These calculated values have been blurred a little, so none is exact

bulk 2H-MoS2, Cl on S's site next to Ti on Mo's site
functional: approximate HSE06
fixed-charge binding energy (q = -1): 1.3 eV

alpha-SnO (P4/nmm), N_O-Na_Sn complex
functional: approximate HSE06
binding energy (positive if they attract) (between neutral defects): -1.23 eV

beta-Ga2O3, complex of substitutional Zr on the Ga site and a vacancy left by a missing Ga atom at nearest-neighbour separation
functional: approximate HSE06
remark: Zr_Ga–v_Ga can rearrange into a lower defect; v_Ga can rearrange into a lower defect
binding energy (positive if they attract) (between neutral defects): 3.87 eV

c-BAs, interstitial H beside a Si atom occupying an As site
functional: approximate HSE06
complex binding energy for total charge -2: -0.46 eV

wurtzite AlN, complex of one C atom in place of a host N atom and one Y atom in place of a host Al atom at nearest-neighbour separation
functional: approximate HSE06
fixed-charge binding energy (q = 0): 1.11 eV

zinc-blende GaAs, vacant Ga site next to N on the As sublattice
functional: approximate HSE06
remark: v_Ga can rearrange into a lower defect
binding energy for E_F pinned at the conduction band's bottom: 0.6 eV

ZrSiO4 (I41/amd), nearest-neighbor pair of a hydrogen atom at an interstitial site and a vacant oxygen site
functional: approximate HSE06
binding energy (positive if they attract) (v_O(-1) + H_i(-1) → v_O–H_i(-2)): 0.87 eV

c-BN, Be-on-B substitution directly beside the Be-on-B substitution
functional: approximate HSE06
remark: a level of Be_B–Be_B(0) may be missing
binding energy of the complex formed via Be_B(-1) + Be_B(-1) + 2 h⁺ → Be_B–Be_B(0): 0.39 eV

wurtzite ZnO, 1NN complex of one Sn atom in place of a host Zn atom with the Sn_Zn substitutional defect
functional: approximate HSE06
binding energy of the +2 complex: -0.03 eV

α-quartz SiO2 (P3221), nearest-neighbor pair of a Na_i interstitial and Ge on the Si site
functional: approximate HSE06
remark: the host may rearrange around Ge_Si–Na_i(-1); the host may rearrange around Na_i(-1)
binding energy (positive if they attract) (Ge_Si(0) + Na_i(-1) → Ge_Si–Na_i(-1)): 2.54 eV

wurtzite GaN, carbon on the nitrogen site paired with a vacancy on the nitrogen site
functional: approximate HSE06
energy gain upon C_N(0) + v_N(+2) → C_N–v_N(+2): 1.12 eV

Ge-I, Sn substituting for Ge in the first coordination shell of an extra F atom between lattice sites
functional: approximate HSE06
complex binding energy, Sn_Ge(0) + F_i(+1) → Sn_Ge–F_i(+1): -0.04 eV

α-quartz GeO2 (P3121), complex of the Y-on-Ge substitution and Hf at a site normally held by Ge at nearest-neighbour separation
functional: approximate HSE06
remark: Hf_Ge–Y_Ge(0) is lower with its parts further apart; Y_Ge can rearrange into a lower defect
defect-pair binding energy for Hf_Ge(0) + Y_Ge(0) → Hf_Ge–Y_Ge(0): 0.26 eV

monoclinic ZrO2 (P21/c), complex of titanium substituting for zirconium and a V_O vacancy
functional: approximate HSE06
binding energy (positive if they attract) (Ti_Zr(0) + v_O(+2) → Ti_Zr–v_O(+2)): 0.52 eV

zinc-blende InP, O substituting for P next to Si on the In site
functional: approximate HSE06
complex binding energy for total charge +2: -0.21 eV

Hf0.5Zr0.5O2 in hafnia's polar orthorhombic form, with Hf and Zr in alternate (001) planes, tungsten substituting for hafnium next to yttrium substituting for zirconium
functional: approximate HSE06
binding energy with pair and constituents neutral: 3.25 eV

zinc-blende GaSb, Be on Ga's site next to a vacancy of Sb
functional: approximate HSE06
remark: v_Sb can rearrange into a lower defect
reaction energy gain for Be_Ga(-1) + v_Sb(+1) + 2 h⁺ → Be_Ga–v_Sb(+2): 0.92 eV

cubic Sc2O3 (Ia-3), nearest-neighbor pair of a vacancy on the scandium site and substitutional fluorine on the oxygen sublattice
functional: approximate HSE06
remark: the host may rearrange around F_O–v_Sc(+2); the host may rearrange around v_Sc(+2); a lower state of v_Sc(+2) may be missing
binding energy (positive if they attract) (Fermi level at the host's own trapped hole's level): -0.11 eV

tetragonal SrTiO3 (I4/mcm), one Na atom in place of a host Sr atom immediately neighbouring Nb at a site normally held by Ti
functional: approximate HSE06
remark: sensitive to the host's soft mode; the perfect host can distort, which the reference lacks
binding energy at E_F = mid-gap: 0.25 eV

ferroelectric orthorhombic HfO2, N atom occupying an O site paired with Sr in place of one Hf atom
functional: approximate HSE06
defect-pair binding energy for N_O(+3) + Sr_Hf(-1) → N_O–Sr_Hf(+2): 1.72 eV

silicon, In on the Si sublattice directly beside the In-on-Si substitution
functional: approximate HSE06
binding energy (positive if they attract) (In_Si(0) + In_Si(0) → In_Si–In_Si(0)): 0.78 eV

c-In2O3, N on the O sublattice in the first coordination shell of Zr substituting for In
functional: approximate HSE06
E_B (neutral): 1.44 eV

3C-SiC, one B atom in place of a host Si atom with B at a site normally held by Si as its nearest neighbour
functional: approximate HSE06
binding energy for B_Si(0) + B_Si(0) → B_Si–B_Si(0): 1.03 eV

crystalline InGaZnO4, with Ga and Zn ordered in rows, Sn occupying one Ga site adjacent to substitutional W on the In site
functional: approximate HSE06
remark: Sn_Ga–W_In(+3) can rearrange into a lower defect
association energy for Sn_Ga(+1) + W_In(+2) → Sn_Ga–W_In(+3): -0.29 eV

zinc-blende ZnS, Ag_Zn-Na_Zn pair
functional: approximate HSE06
Fermi-level-dependent binding energy at the conduction band's bottom: -0.57 eV

Cu2O (Pn-3m), chlorine atom occupying an oxygen site next to magnesium substituting for copper
functional: approximate HSE06
remark: Cl_O–Mg_Cu(0) can rearrange into a lower defect; Cl_O–Mg_Cu can rearrange into a lower defect
E_B (neutral): 1.02 eV

hexagonal La2O3, Si_La substitutional defect next to Hf on the La sublattice
functional: approximate HSE06
binding energy of the +2 complex: 0.38 eV

α-Al2O3, one Mg atom in place of a host Al atom and substitutional Si on the Al site on neighbouring sites
functional: approximate HSE06
remark: some electrons of Mg_Al–Si_Al(-4) may be the host's own; some electrons of Si_Al(-3) may be the host's own
binding energy (positive if they attract) (Mg_Al(-1) + Si_Al(-3) → Mg_Al–Si_Al(-4)): -0.69 eV

rhombohedral LaAlO3, vacancy on the O site beside Hf on the Al site
functional: approximate HSE06
defect-pair binding energy for Hf_Al(+1) + v_O(0) + e⁻ → Hf_Al–v_O(0): 0.29 eV

CaF2 (Fm-3m), O_F-F_i complex
functional: approximate HSE06
defect-pair binding energy for O_F(0) + F_i(-1) → O_F–F_i(-1): -0.33 eV

zinc-blende SiGe, complex of an arsenic atom occupying a silicon site and boron in place of one germanium atom, an ordered alloy
functional: approximate HSE06
binding energy of the complex formed via As_Si(+1) + B_Ge(-1) → As_Si–B_Ge(0): 0.27 eV

rutile SnO2, Nb-on-Sn substitution directly beside the N-on-O substitution
functional: approximate HSE06
pair binding energy (N_O(0) + Nb_Sn(+1) → N_O–Nb_Sn(+1)): -0.26 eV